Rough figures, taken from calculations and perturbed at random.

For monolayer ZrSe3 stacked on monolayer WSi2N4, the electron barrier from the lower sheet into the upper at the approximate r2SCAN+rVV10 with HSE06 band edges level of theory is about -1.16 eV.
For monolayer HfS2 stacked on monolayer MoSTe (remark: unreliable, as it has next to no gap), the electron barrier from the lower sheet into the upper at the approximate r2SCAN+rVV10 with HSE06 band edges level of theory is about -1.3 eV.
Question: For Mo0.25W0.75S2 on WTeS, what is the electron barrier from the lower sheet into the upper in approximate r2SCAN+rVV10 with HSE06 band edges? Answer: 0.75 eV.
With approximate r2SCAN+rVV10 with HSE06 band edges, the electron barrier from the lower sheet into the upper for monolayer WSi2N4 stacked on monolayer BiI3 is 1.78 eV.
Applied to monolayer PtTeSe stacked on monolayer WTeS, approximate r2SCAN+rVV10 with HSE06 band edges gives the electron barrier from the lower sheet into the upper as -0.09 eV.
